A fitted model's guesses for known or invented materials (not calculations)

Calculations on the cubic ZnS(110)/trigonal BaMg$_{2}$Bi$_{2}$(0001) interface with ML-r2SCAN+rVV10 with HSE06 band edges yield a hole barrier from ZnS into BaMg$_{2}$Bi$_{2}$ of -2.2 eV. Calculations on the trigonal Si$_{3}$N$_{4}$(10$\bar{1}$0)/cubic SiC$_{2}$N$_{4}$(110) interface with ML-r2SCAN+rVV10 with HSE06 band edges yield a hole barrier from Si$_{3}$N$_{4}$ into SiC$_{2}$N$_{4}$ of 0.2 eV. With ML-r2SCAN+rVV10 with HSE06 band edges, we obtain for P42/mnm MgF2(110) on Ima2 Sr2In2O5(100) a hole barrier from MgF$_{2}$ into Sr$_{2}$In$_{2}$O$_{5}$ of -5.0 eV. Calculations on the cubic InP(100)/TiO$_{2}$(100) (P4$_{2}$/mnm) interface with ML-r2SCAN+rVV10 with HSE06 band edges yield a hole barrier from InP into TiO$_{2}$ of 2.6 eV. Calculations on R-3m GeSb2Te4(0001) on Fm-3m LiCl(100) with ML-r2SCAN+rVV10 with HSE06 band edges yield a hole barrier from GeSb$_{2}$Te$_{4}$ into LiCl of 3.3 eV. With ML-r2SCAN+rVV10 with HSE06 band edges, we obtain for the trigonal HfS$_{2}$(0001)/PbFCl-type LaSF(001) interface a hole barrier from HfS$_{2}$ into LaSF of 0.1 eV. Calculations on the trigonal CaMg$_{2}$As$_{2}$(0001)/rhombohedral Ba$_{3}$W$_{2}$O$_{9}$(01$\bar{1}$2) interface with ML-r2SCAN+rVV10 with HSE06 band edges yield a hole barrier from CaMg$_{2}$As$_{2}$ into Ba$_{3}$W$_{2}$O$_{9}$ of 4.1 eV. With ML-r2SCAN+rVV10 with HSE06 band edges, we obtain for the orthorhombic PtGeSe(010)/rhombohedral Ga$_{2}$O$_{3}$(0001) interface a hole barrier from PtGeSe into Ga$_{2}$O$_{3}$ of 1.3 eV. With ML-r2SCAN+rVV10 with HSE06 band edges, we obtain for R-3m MgCN2(01-12) on Fm-3m HfO2(111) a hole barrier from MgCN$_{2}$ into HfO$_{2}$ of 1.0 eV. Calculations on Pnnm PtO2(100) on P63mc ZnO(11-20) with ML-r2SCAN+rVV10 with HSE06 band edges yield a hole barrier from PtO$_{2}$ into ZnO of 0.5 eV. Calculations on the orthorhombic La$_{2}$TiO$_{5}$(001)/cubic Cu$_{3}$TaS$_{4}$(110) interface with ML-r2SCAN+rVV10 with HSE06 band edges yield a hole barrier from La$_{2}$TiO$_{5}$ into Cu$_{3}$TaS$_{4}$ of -1.7 eV. With ML-r2SCAN+rVV10 with HSE06 band edges, we obtain for the orthorhombic Ca$_{2}$SiO$_{4}$(010)/cubic CdSe(110) interface a hole barrier from Ca$_{2}$SiO$_{4}$ into CdSe of -1.6 eV. With ML-r2SCAN+rVV10 with HSE06 band edges, we obtain for the cubic Xe(110)/cubic La$_{2}$Hf$_{2}$O$_{7}$(110) interface a hole barrier from Xe into La$_{2}$Hf$_{2}$O$_{7}$ of -1.6 eV. With ML-r2SCAN+rVV10 with HSE06 band edges, we obtain for the monoclinic Te$_{2}$O$_{5}$(001)/rock-salt LiF(100) interface, fit 2 a hole barrier from Te$_{2}$O$_{5}$ into LiF of 1.3 eV. Calculations on the hexagonal BeO(0001)A/perovskite NdScO$_{3}$(101) interface with ML-r2SCAN+rVV10 with HSE06 band edges (remark: 4f levels left out) yield a hole barrier from BeO into NdScO$_{3}$ of -1.0 eV. With ML-r2SCAN+rVV10 with HSE06 band edges, we obtain for the orthorhombic LiB$_{3}$O$_{5}$(100)/rhombohedral CaCN$_{2}$(01$\bar{1}$2) interface a hole barrier from LiB$_{3}$O$_{5}$ into CaCN$_{2}$ of -2.9 eV. Calculations on the hexagonal WSe$_{2}$(0001)/rhombohedral SrNiF$_{6}$(11$\bar{2}$0) interface with ML-r2SCAN+rVV10 with HSE06 band edges yield a hole barrier from WSe$_{2}$ into SrNiF$_{6}$ of 3.3 eV. With ML-r2SCAN+rVV10 with HSE06 band edges, we obtain for the cubic Si(111)/orthorhombic LaOS(110) interface a hole barrier from Si into LaOS of -0.1 eV. Calculations on the rhombohedral YOF(0001)/rhombohedral Bi$_{2}$Te$_{2}$Se(0001) interface with ML-r2SCAN+rVV10 with HSE06 band edges yield a hole barrier from YOF into Bi$_{2}$Te$_{2}$Se of -2.1 eV. Calculations on R-3m Bi2Se3(0001) on I-42d CuGaSe2(110) with ML-r2SCAN+rVV10 with HSE06 band edges yield a hole barrier from Bi$_{2}$Se$_{3}$ into CuGaSe$_{2}$ of -0.4 eV. Calculations on the hexagonal BeO(10$\bar{1}$0)/cubic PbS(100) interface, fit 2 with ML-r2SCAN+rVV10 with HSE06 band edges yield a hole barrier from BeO into PbS of -3.8 eV. Calculations on the orthorhombic YF$_{3}$(010)/orthorhombic Zn$_{2}$SnO$_{4}$(001) [spinel (100)] interface with ML-r2SCAN+rVV10 with HSE06 band edges yield a hole barrier from YF$_{3}$ into Zn$_{2}$SnO$_{4}$ of -3.7 eV. With ML-r2SCAN+rVV10 with HSE06 band edges, we obtain for the orthorhombic GeAsSe(001)/cubic Si(110) interface, fit 2 a hole barrier from GeAsSe into Si of -0.5 eV. Calculations on the half-Heusler YPtSb(110)/cubic KCl(100) interface, fit 2 with ML-r2SCAN+rVV10 with HSE06 band edges yield a hole barrier from YPtSb into KCl of 5.3 eV.